Machine-learning estimates, not calculations

ML-HSE06 gives Cl on C's site next to Se on Si's site in 4H-SiC [P63mc] a binding energy in the neutral charge state of 2.01 eV.
estimated HSE06 predicts that the Na_Si-K_i complex in α-quartz SiO2 (remark: shallow levels aren't counted) has a ε(+1/0) above the valence band maximum of 1.05 eV.
ML-estimated HSE06 gives diffusing Ba interstitials, q = +2 in CdTe [F-43m] (zinc-blende) a rate-limiting migration barrier of 1 eV.
surrogate HSE06 gives As migration by the vacancy mechanism in C [Fd-3m] (diamond-cubic, on C's site, paired with a vacancy of C, charge -1) a diffusion barrier of 8.53 eV.
surrogate HSE06 gives C on N's site next to Nb on Al's site in w-AlN a defect-pair binding energy for C_N(0) + Nb_Al(+2) → C_N–Nb_Al(+2) of 0.39 eV.
surrogate r2SCAN predicts that K_Ti bound to a nearest-neighbour Ti vacancy in Ti (hcp) has a kinetic barrier to long-range diffusion of 1.27 eV.
estimated HSE06 gives substitutional Ge on the B sublattice beside a B_N substitution in bulk hexagonal BN a stabilization energy of the pair in B_N(-2) + Ge_B(-1) → B_N–Ge_B(-3) of 0.36 eV.
ML-estimated HSE06 predicts that Na on the Si site beside Al on the Si site in beta-Si3N4 [P63/m] has a binding energy of the complex formed via Al_Si(0) + Na_Si(0) → Al_Si–Na_Si(0) of 0.88 eV.
ML-HSE06 gives F on Ge's site next to In on Ge's site in diamond-cubic Ge a charge-neutral pair binding energy of 1.98 eV.
surrogate HSE06 predicts that a nearest-neighbor pair of substitutional Mo on the Hf sublattice and Be substituting for Hf in monoclinic HfO2 has a binding energy (positive if they attract) (between neutral defects) of 4.43 eV.
ML-estimated HSE06 predicts that the 1NN complex of Ti at a site normally held by W with Fe on the W sublattice in bulk 2H-WSe2 has a E_B (neutral) of 0.13 eV.
ML-r2SCAN gives W_int with charge +1 in GeO2 [P3121] (α-quartz) a kinetic barrier to long-range diffusion of 1.37 eV.
estimated HSE06 gives a single B atom replacing Ga immediately neighbouring one B atom in place of a host Ga atom in InGaZnO4 [P2/m] (an ordered alloy) a binding energy, neutral complex from neutral partners of 0.1 eV.
ML-estimated HSE06 predicts that the N_O-K_i pair in rhombohedral LaAlO3 has a binding energy for all-neutral constituents of 3.74 eV.
surrogate HSE06 predicts that a nearest-neighbor pair of substitutional Hf on the Al sublattice and C replacing an Al atom in zinc-blende AlAs [F-43m] has a binding energy evaluated at the conduction band's bottom of 0.85 eV.
estimated HSE06 gives Al on Ge's site next to Zn on Si's site in SiGe, ordered as zinc blende (the real alloy is random) a binding energy (positive if they attract) (Al_Ge(-1) + Zn_Si(-1) → Al_Ge–Zn_Si(-2)) of -0.22 eV.
ML-HSE06 gives a nearest-neighbor pair of an extra, interstitial iron atom and a Cr_i interstitial in α-Al2O3 (remark: shallow levels aren't counted) a +2/+1 level, VBM-referenced of 4.43 eV.
estimated r2SCAN gives Na_Ga with a neighbouring V_Ga in the +1 charge state in GaSb (zinc-blende) a migration energy of 1.64 eV.
ML-HSE06 predicts that interstitial C next to interstitial Fe in silicon has a binding energy evaluated at mid-gap of 1.34 eV.
estimated HSE06 gives Al on Sn's site next to Se on O's site in rutile SnO2 a binding energy of the complex formed via Al_Sn(+1) + Se_O(+2) → Al_Sn–Se_O(+3) of 3.03 eV.
ML-predicted HSE06 gives one Zr atom in an interstitial position as a nearest neighbour of Cl at a site normally held by O in monoclinic ZrO2 a stabilization energy of the pair in Cl_O(+1) + Zr_i(+3) → Cl_O–Zr_i(+4) of -0.35 eV.
surrogate HSE06 gives a complex of one K atom in place of a host Ga atom and the Ni_Ga substitutional defect at nearest-neighbour separation in wurtzite GaN a binding energy evaluated at mid-gap of 0.03 eV.
ML-estimated HSE06 predicts that one Sb atom in place of a host Ga atom and the Be_Ga substitutional defect side by side in monoclinic Ga2O3 (remark: shallow levels aren't counted) has a E(+1/-1) − E_VBM of 3.77 eV.
ML-HSE06 gives boron substituting for gallium next to magnesium in place of one gallium atom in zinc-blende GaP a E_B (neutral) of 0.09 eV.
ML-HSE06 gives a Nb atom occupying a Ga site beside In at a Ga site in zinc-blende GaAs [F-43m] an equilibrium binding energy at the conduction band's bottom of 0.06 eV.
surrogate HSE06 predicts that F on O's site next to La on Zn's site in B4 ZnO has an equilibrium binding energy at mid-gap of -0.45 eV.
ML-predicted HSE06 predicts that Y on In's site next to a vacancy of In in CuAu-type InGaAs2 (an ordered alloy) has a complex binding energy for total charge -1 of 0.17 eV.
ML-HSE06 gives the nearest-neighbour configuration of Cr at an interstitial site and one Na atom in place of a host Zn atom in zinc-blende ZnS (remark: shallow levels aren't counted) a (+1/0) level measured from the valence band maximum of 1.53 eV.